Estimates, from a fitted model

# ML-estimated fundamental band gap [electron-volts]; ML-estimated incompressibility [GPa]
KSr2Nb3O10 = 3.36 99
Si0.9Co0.1NbO4 = 2.22 144
Rb1.3Cs0.7GeB4O9 = 5.37 41.3
R-3m Co0.6Pb0.4Cl2 = 3.72 25.2
In0.84Ga0.16N = 1.21 138
Na5ErMo4O16 = 3.67 50.0
BiAsS4 = 1.49 28.6
F-43m Li6AsO5I = 5.05 54